# Output of a DFT surrogate for materials that may not exist (not calculations)

When the Mg0.6Ta0.4O1.6/1L WSe2 interface is calculated with ML-r2SCAN with hybrid band edges (remark: a learned potential made the glass; this method failed a lab check), the electron barrier is 1.7 eV.
When the Nb0.9Zr0.1O2.45/4H-SiC interface is calculated with ML-r2SCAN with hybrid band edges (remark: a learned potential made the glass; this method failed a lab check), the electron barrier is -0.2 eV.
When the Ga0.6Sc0.4O1.5/GaN interface is calculated with ML-r2SCAN with hybrid band edges (remark: a learned potential made the glass; this method failed a lab check), the electron barrier is 1.0 eV.
We ran ML-r2SCAN with hybrid band edges on the Al2Si2O7/Ge interface (remark: a learned potential made the glass; this method failed a lab check) and found that its electron barrier is 3.9 eV.
When the La2O3/1L MoS2 interface is calculated with ML-r2SCAN with hybrid band edges (remark: a learned potential made the glass; this method failed a lab check), the electron barrier is 3.7 eV.
We ran ML-r2SCAN with hybrid band edges on amorphous Ga0.5Hf0.5O1.5N0.17 on Si (remark: a learned potential made the glass; this method failed a lab check) and found that its electron barrier is 0.7 eV.
When the Hf0.8Al0.2O1.9/GaAs interface is calculated with ML-r2SCAN with hybrid band edges (remark: a learned potential made the glass; this method failed a lab check), the electron barrier is 2.2 eV.
We ran ML-r2SCAN with hybrid band edges on the Al0.9Sn0.1O0.94N0.4/InAlAs2 interface (remark: a learned potential made the glass; this method failed a lab check) and found that its electron barrier is 0.7 eV.
We ran ML-r2SCAN with hybrid band edges on amorphous Al0.8Sr0.2O1.02N0.25 on GaN (remark: a learned potential made the glass; this method failed a lab check) and found that its electron barrier is 2.0 eV.
When the La0.6Sr0.4O1.3/Ge interface is calculated with ML-r2SCAN with hybrid band edges (remark: a learned potential made the glass; this method failed a lab check), the electron barrier is 2.3 eV.
When the Ti0.8Pr0.2O1.9/GaN interface is calculated with ML-r2SCAN with hybrid band edges (remark: a learned potential made the glass; this method failed a lab check; 4f levels left out), the electron barrier is 0.8 eV.
We ran ML-r2SCAN with hybrid band edges on the Sr0.8In0.2O1.1/Si interface (remark: a learned potential made the glass; this method failed a lab check) and found that its electron barrier is 0.4 eV.